# Predictions of a model fitted to DFT for materials that may not exist (not calculations)

glassy 52.5ZnO·24SiO2·9.3In2O3·14.2MgO by ML-DFT (r2SCAN) (remark: a learned potential made the glass) -> static dielectric constant 10.8
amorphous Ga83Y17 oxynitride with 88% N by ML-DFT (r2SCAN) (remark: a learned potential made the glass) -> static dielectric constant 14.0
glassy 91.9SiO2·5.4P2O5·2.7Y2O3 by ML-DFT (r2SCAN) (remark: a learned potential made the glass) -> static dielectric constant 4.29
glassy 40Al2O3·31.4BaO·25.7SiO2·2.9In2O3 by ML-DFT (r2SCAN) (remark: a learned potential made the glass) -> static dielectric constant 9.0
glassy 33.1Ta2O5·46.2ZrO2·20.8Nb2O5 by ML-DFT (r2SCAN) (remark: a learned potential made the glass) -> static dielectric constant 20.7
glassy 47.3BaO·45.2ZrO2·7.5Nb2O5 by ML-DFT (r2SCAN) (remark: a learned potential made the glass) -> static dielectric constant 16.9
glassy 78.6TiO2·19Ga2O3·2.4GeO2 by ML-DFT (r2SCAN) (remark: a learned potential made the glass) -> static dielectric constant 22.1
glassy Si7Se93 by ML-DFT (r2SCAN) (remark: a learned potential made the glass) -> static dielectric constant 7.6
glassy 57.9ZnO·32.8SiO2·9.3Ga2O3 by ML-DFT (r2SCAN) (remark: a learned potential made the glass) -> static dielectric constant 9.2
amorphous Hf65P18Al17 oxide by ML-DFT (r2SCAN) (remark: a learned potential made the glass) -> static dielectric constant 13.1
glassy Si20Sb13Te14S53 by ML-DFT (r2SCAN) (remark: a learned potential made the glass) -> static dielectric constant 10.1
amorphous Ta67Ga21Nb12 oxide by ML-DFT (r2SCAN) (remark: a learned potential made the glass) -> static dielectric constant 16.5
amorphous In75Cr25 oxide by ML-DFT (r2SCAN) (remark: a learned potential made the glass) -> static dielectric constant 16.7
glassy As46N3H51 (2.162 g/cm3) by ML-DFT (r2SCAN) (remark: a learned potential made the glass) -> static dielectric constant 11.4
amorphous Bi65Mg30Nb5 oxide by ML-DFT (r2SCAN) (remark: a learned potential made the glass) -> static dielectric constant 22.0
amorphous Ge42W24Zn22Ga12 oxide by ML-DFT (r2SCAN) (remark: a learned potential made the glass) -> static dielectric constant 8.7